# Values estimated by a neural network for materials that may not exist (not first-principles results)

We ran ML-r²SCAN on Al6Cr5Co2Cu3Mo6 (P63mc) and found that its unscreened Drude ħω_p is 1.7 eV. When Ba12Ga36CoRh7 (R3m, No. 160) is calculated with ML-r²SCAN, the unscreened Drude ħω_p is 2.2 eV. When Y3GePt6Rh3 (Cmmm) is calculated with ML-r²SCAN, the unscreened Drude ħω_p is 3.5 eV. When Pr4CoSn8 (Pmm2, No. 25) is calculated with ML-r²SCAN, the unscreened Drude ħω_p is 3.1 eV. We ran ML-r²SCAN on CoCuZnGa (P4mm, No. 99) and found that its unscreened Drude ħω_p is 5.3 eV. When YbGa2Al2 (I4/mmm) is calculated with ML-r²SCAN, the unscreened Drude ħω_p is 4.1 eV. When Ce3Pd5Si (Imma, No. 74) is calculated with ML-r²SCAN, the unscreened Drude ħω_p is 2.0 eV. We ran ML-r2SCAN+rVV10 on NbMo3O11 (P21/m, No. 11) and found that its unscreened Drude ħω_p is 1.8 eV. We ran ML-r²SCAN on Ba8Zn21Pd4Rh3 (P42) and found that its unscreened Drude ħω_p is 2.6 eV. We ran ML-r²SCAN on Zr3In7 (C2/m, No. 12) and found that its unscreened Drude ħω_p is 3.7 eV. When CaNi2Al3 (P6/mmm, No. 191) is calculated with ML-r²SCAN, the unscreened Drude ħω_p is 4.1 eV. We ran ML-r²SCAN on Zr3Pd2GaAl3 (P-62m, No. 189) and found that its unscreened Drude ħω_p is 2.4 eV.